# Surrogate-model predictions for possibly hypothetical materials

We ran ML-HSE on Al₈As₇N (F4̄3m) and found that its estimated band gap is 0.39 eV.
When AsLaSe₃ (P6̄2c) is calculated with ML-G0W0 with spin-orbit coupling, the estimated band gap is 1.43 eV.
When CsF₄IO (Pnma) is calculated with ML-HSE, the estimated band gap is 6.57 eV.
We ran ML-HSE on Hf₂O₅Se₂Y₂ (I4/mmm) and found that its estimated band gap is 3.00 eV.
When CsSbS2 (C2/c) is calculated with ML-G0W0 with spin-orbit coupling, the estimated band gap is 3.18 eV.
When AlO₄SiTl (I4/m) is calculated with ML-G0W0 with spin-orbit coupling, the estimated band gap is 5.96 eV.
We ran ML-HSE on dibismuth trimolybdenum dodecaoxide (Bi₂Mo₃O₁₂) (P4̄) and found that its estimated band gap is 3.72 eV.
When Al₂Be₄O₇ (C222₁) is calculated with ML-HSE, the estimated band gap is 8.13 eV.
We ran ML-HSE on O₅Sc₂Sn₂ (P2/c) and found that its estimated band gap is 2.50 eV.
When As₂Te₃Y₄ (P3̄m1) is calculated with ML-HSE, the estimated band gap is 0.59 eV.
When Ca₄Cu₄Ga₃ (Immm) is calculated with ML-HSE, the estimated band gap is 0.00 eV.
We ran ML-HSE on RbMg4BiSb2 (P4/mmm) and found that its estimated band gap is 1.23 eV.